* Co<sub>4</sub>ThSm (space group R3m): ML-DFT (r2SCAN) (remark: 4f levels left out) predicted band gap 0.00 eV
* MgSi<sub>2</sub>Se<sub>5</sub> (space group C2/c): ML-r2SCAN+rVV10 predicted band gap 2.26 eV
* Ru<sub>6</sub>In<sub>15</sub>V<sub>2</sub>Mg (space group P3<sub>1</sub>): ML-DFT (r2SCAN) predicted band gap 0.00 eV
* ZnAlMg<sub>2</sub>CsCl<sub>10</sub> (space group P-1): ML-r2SCAN+rVV10 predicted band gap 5.18 eV
* NiAsS (space group Pmn2<sub>1</sub>): ML-rev-vdW-DF2 predicted band gap 0.00 eV
* Ba2AgMoO6 (space group Fm-3m): ML-DFT (r2SCAN) predicted band gap 0.00 eV
* PtAg<sub>2</sub>Li<sub>2</sub>Rb<sub>7</sub>Cl<sub>16</sub> (space group Pm): ML-r2SCAN+rVV10 predicted band gap 0.12 eV
* LiSr2Mn2N3 (space group C2/c): ML-DFT (r2SCAN) predicted band gap 0.43 eV